crystal & method & remark & estimated Tauc optical gap [eV] \\
\hline
a-Ta0.42Hf0.39La0.19O2.12 & ML-r²SCAN with HSE06's shift & a learned potential made the glass; this method failed a lab check & 4.97 \\
a-Al0.7Ta0.3O1.8 & ML-r²SCAN with HSE06's shift & a learned potential made the glass; this method failed a lab check & 5.00 \\
amorphous Hf39La37Te24 oxide & ML-r²SCAN with HSE06's shift & a learned potential made the glass; this method failed a lab check & 4.06 \\
amorphous Al64Si36 oxide & ML-r²SCAN with HSE06's shift & a learned potential made the glass; this method failed a lab check & 6.04 \\
amorphous B50Si27La23 oxide & ML-r²SCAN with HSE06's shift & a learned potential made the glass; this method failed a lab check & 6.65 \\
amorphous aluminum silicon oxynitride (Si/(Al+Si) = 0.48, N/(N+O) = 0.14) & ML-r²SCAN with HSE06's shift & a learned potential made the glass; this method failed a lab check & 5.76 \\
a-Si0.83Mg0.12Ge0.05O1.88 & ML-r²SCAN with HSE06's shift & a learned potential made the glass; this method failed a lab check & 6.15 \\
a-Sn0.19Ge0.35Sb0.21Se0.25 & ML-r²SCAN with HSE06's shift & a learned potential made the glass; this method failed a lab check & 0.29 \\
amorphous In15Ge11Se74 & ML-r²SCAN with HSE06's shift & a learned potential made the glass; this method failed a lab check & 1.47 \\
a-Sn0.82Si0.18O2 & ML-r²SCAN with HSE06's shift & a learned potential made the glass; this method failed a lab check & 2.57 \\
57.3Al$_2$O$_3$·29.1SrO·13.7B$_2$O$_3$ glass & ML-r²SCAN with HSE06's shift & a learned potential made the glass; this method failed a lab check & 5.73 \\
a-Zr0.3Bi0.27La0.23Si0.2O1.75 & ML-r²SCAN with HSE06's shift & a learned potential made the glass; this method failed a lab check & 4.00 \\
amorphous Zr46Al37Si17 oxide & ML-r²SCAN with HSE06's shift & a learned potential made the glass; this method failed a lab check & 5.43 \\
amorphous gallium oxynitride (N/(N+O) = 0.45) & ML-r²SCAN with HSE06's shift & a learned potential made the glass; this method failed a lab check & 2.67 \\
a-Sr0.43As0.21P0.23Te0.13 & ML-r²SCAN with HSE06's shift & a learned potential made the glass; this method failed a lab check & 1.85 \\
a-Nb0.76Y0.14Te0.1O2.31 & ML-r²SCAN with HSE06's shift & a learned potential made the glass; this method failed a lab check & 4.09 \\
amorphous Si77Sr12B11 oxynitride with 25% N & ML-r²SCAN with HSE06's shift & a learned potential made the glass; this method failed a lab check & 5.55 \\
amorphous Hf78Te11La11 oxide & ML-r²SCAN with HSE06's shift & a learned potential made the glass; this method failed a lab check & 4.54 \\
amorphous lanthanum hafnium silicon oxynitride (Hf/(La+Hf+Si) = 0.35, Si/(La+Hf+Si) = 0.1, N/(N+O) = 0.13) & ML-r²SCAN with HSE06's shift & a learned potential made the glass; this method failed a lab check & 4.10 \\
a-Ta0.46La0.31Al0.23O1.96 & ML-r²SCAN with HSE06's shift & a learned potential made the glass; this method failed a lab check & 5.06 \\
amorphous silicon boron lanthanum oxynitride (B/(Si+B+La) = 0.2, La/(Si+B+La) = 0.1, N/(N+O) = 0.25) & ML-r²SCAN with HSE06's shift & a learned potential made the glass; this method failed a lab check & 5.48 \\
a-In0.15Sb0.81Te0.04 & ML-r²SCAN with HSE06's shift & a learned potential made the glass; this method failed a lab check & 0.27 \\
amorphous La89Nb11 oxide & ML-r²SCAN with HSE06's shift & a learned potential made the glass; this method failed a lab check & 4.65 \\
amorphous zirconium aluminum phosphorus oxynitride (Al/(Zr+Al+P) = 0.42, P/(Zr+Al+P) = 0.07, N/(N+O) = 0.5) & ML-r²SCAN with HSE06's shift & a learned potential made the glass; this method failed a lab check & 3.42 \\